Output of a DFT surrogate (not simulated directly).

## Ag in Fm-3m, dilute Cu solute
ML-DFT (r2SCAN) results
enthalpy of dissolution of the solute from its elemental form: 0.42 eV

## Sb2Te3As2Se3 in P31m
ML-r²SCAN+rVV10 results
shear modulus μ: 20.3 GPa

## Y8ON7 in Fm-3m
ML-DFT (r2SCAN) results
resistivity ρ at 300 K: 19.5 μΩ-cm

## Ga0.875Al0.125P/Si interface, pseudomorphic on Ge(110)
ML-HSE06 + spin-orbit coupling results
remark: this method failed a lab check
valence band offset (Al0.125Ga0.875P relative to Si): -0.28 eV

## calcium selenite (CaSeO3) in P21/c
ML-hybrid DFT (HSE06) results
high-frequency dielectric constant: 3.08

## Rb2Pd3HfO6 in R-3m
ML-DFT (r2SCAN) results
effective mass of holes: 2.06 m0

## Ti4N3 in P63mc
ML-r²SCAN+rVV10 results
estimated band gap: 0.00 eV

## (201) V3Ge5As surface in C2
ML-DFT (r2SCAN) results
surface energy: 1.21 J/m²

## SrZn2MoN4 in I-42d
ML-r²SCAN, quasi-harmonic to first order results
mean linear thermal expansion coefficient at 300 K from r2SCAN: 7.6 10⁻⁶/K

## AlInP2(112) [zincblende (110)] on Ge(100)
ML-r²SCAN+rVV10 results
remark: this method failed a lab check
interfacial work of separation: 1.43 J/m²

## Y12Pb5S28 in P1
ML-r²SCAN+rVV10 results
ΔEf: -1.73 eV atom⁻¹

## MgInHfS3 in Cmcm
ML-DFT (r2SCAN) results
remark: without LO-TO splitting
top zone-centre optical mode: 373 cm-1